A fitted model's guesses (not first-principles results).

ML-r2SCAN meta-GGA run on Be1 Ce2 N8 Sc4 Zn1 in R3, no. 146 finished: isotope-pure κ_ph at T = 300 K, averaged over directions (BTE, r2SCAN) = 4.0 W/(m K)